Estimates, from a fitted model

ML-estimated volume per atom [Å³]:
Al4NdSm2Ge2: 21
CdSeCH4Cl: 14.8
Zn3Ru3C6Br2O12: 16.9
WBi7CaNa3O15: 15.7
Sn3Mg10O14F4: 10.6
Cu4K2Se3: 21
Ru4Co3NdS12: 16.0
BiAgCs2F6: 20